Estimates from a network trained on simulations for real and hypothetical materials:

ML-DFT (r2SCAN) predicts that amorphous N72In28 (remark: a learned potential made the glass) has a formation energy of -0.09 eV/atom.